Machine-learning estimates, not calculations

surrogate HSE06 run on monoclinic HfO2 [P2_1/c, No. 14], F at the O position complexed with La at the Hf position finished: binding energy (positive if they attract) (between neutral defects) = 5.35 eV
surrogate HSE06 run on 4H-SiC, Ga at the C position complexed with a N interstitial finished: binding energy (positive if they attract) (Ga_C(+1) + N_i(+1) → Ga_C–N_i(+2)) = 1.31 eV